Q: What does ML-DFT (r2SCAN) give for amorphous SiO2/HfO2 with an oxide layer of 75% Sn and 25% B (remark: a learned potential made the glass; this method failed a lab check; the HfO2 is largely crystalline)?
A: The change in threshold voltage is -0.041 V.

Q: What does ML-DFT (r2SCAN) give for amorphous SiO2/HfO2 with an oxide layer of 75% P and 25% Lu (remark: a learned potential made the glass; this method failed a lab check; the HfO2 is largely crystalline)?
A: The change in threshold voltage is -0.378 V.

Q: What does ML-DFT (r2SCAN) give for amorphous SiO2/HfO2 with an oxide layer of 75% Te and 25% Nb (remark: a learned potential made the glass; this method failed a lab check; the HfO2 is largely crystalline)?
A: The change in threshold voltage is -0.803 V.

Q: What does ML-DFT (r2SCAN) give for the amorphous SiO2/HfO2 interface modified by an oxide layer of 75 at.% Ag and 25 at.% In on a cation basis (remark: a learned potential made the glass; this method failed a lab check; the HfO2 is largely crystalline)?
A: The change in threshold voltage is -0.812 V.

Q: What does ML-DFT (r2SCAN) give for amorphous SiO2/HfO2 with an oxide layer of 50% Rb and 50% La, at 10.9×10¹⁴ cations/cm² (remark: a learned potential made the glass; this method failed a lab check; the HfO2 is largely crystalline)?
A: The change in threshold voltage is -1.376 V.

Task: estimate the ML-DFT (r2SCAN) result for the amorphous SiO2/HfO2 interface modified by an oxide layer of 75 at.% Ca and 25 at.% Mo on a cation basis (remark: a learned potential made the glass; this method failed a lab check; the HfO2 is largely crystalline).
Answer: change in threshold voltage -0.673 V

Q: What does ML-DFT (r2SCAN) give for the amorphous SiO2/HfO2 interface with 10.9×10¹⁴ cations per cm² (50% Ag, 50% Y) added as an oxide layer (remark: a learned potential made the glass; this method failed a lab check; the HfO2 is largely crystalline)?
A: The change in threshold voltage is -0.855 V.

Task: estimate the ML-DFT (r2SCAN) result for the amorphous SiO2/HfO2 interface modified by an oxide layer of 75 at.% Nb and 25 at.% Ta on a cation basis (remark: a learned potential made the glass; this method failed a lab check; the HfO2 is largely crystalline).
Answer: change in threshold voltage -0.232 V

Q: What does ML-DFT (r2SCAN) give for the amorphous SiO2/HfO2 interface modified by an oxide layer of 50 at.% Nb and 50 at.% Te on a cation basis (remark: a learned potential made the glass; this method failed a lab check; the HfO2 is largely crystalline)?
A: The change in threshold voltage is -0.635 V.

Q: What does ML-DFT (r2SCAN) give for the amorphous SiO2/HfO2 interface modified by an oxide layer of 50 at.% Nb and 50 at.% In on a cation basis (remark: a learned potential made the glass; this method failed a lab check; the HfO2 is largely crystalline)?
A: The change in threshold voltage is -0.137 V.

Task: estimate the ML-DFT (r2SCAN) result for the amorphous SiO2/HfO2 interface modified by an oxide layer of 75 at.% Ti and 25 at.% B on a cation basis (remark: a learned potential made the glass; this method failed a lab check; the HfO2 is largely crystalline).
Answer: change in threshold voltage -0.097 V

Task: estimate the ML-DFT (r2SCAN) result for amorphous SiO2/HfO2 with an oxide layer of 75% La and 25% Ga (remark: a learned potential made the glass; this method failed a lab check; the HfO2 is largely crystalline).
Answer: change in threshold voltage -0.517 V

Q: What does ML-DFT (r2SCAN) give for amorphous SiO2/HfO2 with an oxide layer of 75% Th and 25% La (remark: a learned potential made the glass; this method failed a lab check; the HfO2 is largely crystalline)?
A: The change in threshold voltage is -0.457 V.

Q: What does ML-DFT (r2SCAN) give for amorphous SiO2/HfO2 with an oxide layer of 75% In and 25% V (remark: a learned potential made the glass; this method failed a lab check; the HfO2 is largely crystalline)?
A: The change in threshold voltage is -0.130 V.

Q: What does ML-DFT (r2SCAN) give for the amorphous SiO2/HfO2 interface modified by an oxide layer of 75 at.% Al and 25 at.% Lu on a cation basis (remark: a learned potential made the glass; this method failed a lab check; the HfO2 is largely crystalline)?
A: The change in threshold voltage is 0.025 V.

Q: What does ML-DFT (r2SCAN) give for the amorphous SiO2/HfO2 interface modified by an oxide layer of 75 at.% Ra and 25 at.% Be on a cation basis (remark: a learned potential made the glass; this method failed a lab check; the HfO2 is largely crystalline)?
A: The change in threshold voltage is -0.974 V.

Q: What does ML-DFT (r2SCAN) give for amorphous SiO2/HfO2 with a dipole layer of Ra oxide (3.6×10¹⁴ cations/cm²) (remark: a learned potential made the glass; this method failed a lab check; the HfO2 is largely crystalline)?
A: The change in threshold voltage is -1.120 V.

Q: What does ML-DFT (r2SCAN) give for amorphous SiO2/HfO2 with an oxide layer of 75% Mn and 25% Lu (remark: a learned potential made the glass; this method failed a lab check; the HfO2 is largely crystalline)?
A: The change in threshold voltage is -0.301 V.

Q: What does ML-DFT (r2SCAN) give for amorphous SiO2/HfO2 with an oxide layer of 50% Ga and 50% Sn (remark: a learned potential made the glass; this method failed a lab check; the HfO2 is largely crystalline)?
A: The change in threshold voltage is 0.045 V.

Q: What does ML-DFT (r2SCAN) give for amorphous SiO2/HfO2 with an oxide layer of 75% Bi and 25% Mg (remark: a learned potential made the glass; this method failed a lab check; the HfO2 is largely crystalline)?
A: The change in threshold voltage is -0.658 V.

Q: What does ML-DFT (r2SCAN) give for the amorphous SiO2/HfO2 interface modified by an oxide layer of 75 at.% Zr and 25 at.% Sr on a cation basis (remark: a learned potential made the glass; this method failed a lab check; the HfO2 is largely crystalline)?
A: The change in threshold voltage is -0.417 V.

Task: estimate the ML-DFT (r2SCAN) result for the amorphous SiO2/HfO2 interface modified by an oxide layer of 75 at.% Na and 25 at.% La on a cation basis (remark: a learned potential made the glass; this method failed a lab check; the HfO2 is largely crystalline).
Answer: change in threshold voltage -1.415 V

Task: estimate the ML-DFT (r2SCAN) result for amorphous SiO2/HfO2 with a dipole layer of Sm oxide (3.6×10¹⁴ cations/cm²) (remark: a learned potential made the glass; this method failed a lab check; the HfO2 is largely crystalline).
Answer: change in threshold voltage -0.492 V

Task: estimate the ML-DFT (r2SCAN) result for the amorphous SiO2/HfO2 interface modified by an oxide layer of 75 at.% W and 25 at.% Dy on a cation basis (remark: a learned potential made the glass; this method failed a lab check; the HfO2 is largely crystalline).
Answer: change in threshold voltage -0.201 V